Machine-learning estimates for possibly hypothetical materials (not first-principles results)

Ca₅Ag₄Sn in P4/mmm by ML-r²SCAN => estimated energy gap 0.0 eV
KNaLa₂Br₈ in P2/m by ML-r2SCAN+rVV10 => hole effective mass 5 m_e
amorphous hafnium niobium oxide (Hf₀.₈₆Nb₀.₁₄O₂.₀₇) by ML-r2SCAN+rVV10 (remark: a learned potential made the glass) => density ρ 8.8 g/cm³
C₉H₁₄AuN₅Zr₃ in P6₃/m by ML-r2SCAN+rVV10 => modulus of rigidity 8 GPa
Hf₄NbN₅ in I4/mmm, neutral missing N atom (v_N), nitrogen-rich environment by ML-r²SCAN => formation energy E_f 1.6 eV
V4AsC4 in I4/m by ML-GGA-PBEsol => heat of formation -0.4 eV atom⁻¹
Pd₆Ag₂P in Fm3̄m by ML-r²SCAN => bare plasma frequency ω_pl 4.1 eV
ZnₓCd₁₋ₓTe (x = 0.0625)/HgₓMg₁₋ₓTe (x = 0.4375) heterojunction, strained to InP (001) by ML-HSE06 + SOC (remark: this method failed a lab check) => E_v(Zn₀.₀₆₂₅Cd₀.₉₃₇₅Te) - E_v(Hg₀.₄₃₇₅Mg₀.₅₆₂₅Te) 0.2 eV
FeCo(110) on a hexagonal Si₃N₄(101̄0) substrate by ML-r2SCAN+rVV10 (remark: this method failed a lab check) => interfacial work of separation 2.8 J m⁻²
AgIn₅Se₈(001) on a NiB(111) substrate by ML-r2SCAN+rVV10 (remark: this method failed a lab check) => interfacial work of separation 0.8 J m⁻²
In0.5Ga0.5Sb/In0.6875Al0.3125As on GaSb(001) by ML-HSE06 + SOC (remark: this method failed a lab check) => E_c(In₀.₆₈₇₅Al₀.₃₁₂₅As) - E_c(In₀.₅Ga₀.₅Sb) -0.4 eV
Mn₃AuN in Pm3̄m by ML-r²SCAN => estimated energy gap 0.0 eV
Bi2TeSe2 in R-3m, Si on Bi's site by ML-r2SCAN+rVV10 with HSE06 band edges (remark: further charges may be stable) => E(0/−1) - E_VBM 0.6 eV
SrMgHgF6 in P312 by ML-r2SCAN+U and HSE06 => electronic part of the relative permittivity (ε_el) 2.2
GaAs0.0625Sb0.9375/In0.9375Al0.0625As on InAs(001) by ML-HSE06 + SOC (remark: this method failed a lab check) => E_c(In₀.₉₃₇₅Al₀.₀₆₂₅As) - E_c(GaAs₀.₀₆₂₅Sb₀.₉₃₇₅) -0.7 eV
FrTaO₃/BaTiO₃ heterojunction, strained to BaSnO₃ (001) by an ML model of a dielectric-dependent hybrid + SOC (remark: this method failed a lab check) => E_c(BaTiO₃) - E_c(FrTaO₃) -0.4 eV
Y₂Cr₃O₁₂ in P1 by ML-r²SCAN => ε_s 9
Mo₄AlCr₂(010) slab in Cmcm by ML-GGA-PBEsol => surface energy 2.8 J m⁻²
LaGaO3/La0.5Bi0.5AlO3 on SrTiO3(001) by an ML model of a dielectric-dependent hybrid + SOC (remark: this method failed a lab check) => E_v(LaGaO₃) - E_v(La₀.₅Bi₀.₅AlO₃) -0.3 eV
BaAuIn₄(130) slab in Cmcm by ML-r²SCAN => surface energy 0.6 J m⁻²
amorphous Ge-Te-Se (35 at.% Te and 25 at.% Se, balance Ge) by ML-r2SCAN+D3 (remark: a learned potential made the glass) => formation energy per atom 0.0 eV atom⁻¹
amorphous In₂As₃Se₅ by ML-r2SCAN+rVV10 (remark: a learned potential made the glass) => modulus of elasticity 25 GPa
KReF₆ in R3̄m by ML-r2SCAN+U and HSE06 => electronic part of the relative permittivity (ε_el) 2.1
Cd(0001) deposited on Sr-terminated orthorhombic perovskite-structured SrHfO₃(101) by ML-r2SCAN+rVV10 with HSE06 band edges => n-SBH 2.7 eV
Na3V3O8 in C2/c by ML-r2SCAN+U => bulk modulus K 65 GPa
HfPdGe in I4/mmm, pair of Pd_Ge and Ge_Pd antisite defects, charge: 0 by ML-r²SCAN => energy cost of swapping two nearby atoms 1.9 eV
La8SiAs5 in I-4, (110) surface by ML-BEEF-vdW, on RPBE's structures => BEEF-vdW hydrogen adsorption energy E_ads -0.8 eV
film of RbTbS₂(101̄4) on Si(111) by ML-r2SCAN+rVV10 with HSE06 band edges (remark: 4f levels left out) => E_v(RbTbS₂) - E_v(Si) -2.0 eV
InGaP₂(001) contacted by ZrOs by ML-r²SCAN => interface energy per unit area 0.2 J m⁻²
Ru(0001)/monolayer α-In₂Se₃ (octahedral In down) by ML-r2SCAN+rVV10 => unrelaxed interfacial cleavage energy 2.1 J m⁻²
LuAl₃O₆ in Pc by ML-r²SCAN => modulus of rigidity 123 GPa
Ta₉Ca₅(0001) slab in R3̄m by ML-GGA-PBEsol => surface energy 0.5 J m⁻²